# Output of a DFT surrogate for known or invented materials

With ML-r2SCAN, we obtain for AlGa₂ [I4/mmm] a vibrational Helmholtz energy A_vib at 200 K of -4 meV per atom.

Calculations on HfBrAl [Pnma] with ML-r2SCAN yield a vibrational Helmholtz energy A_vib at 200 K of 9 meV per atom.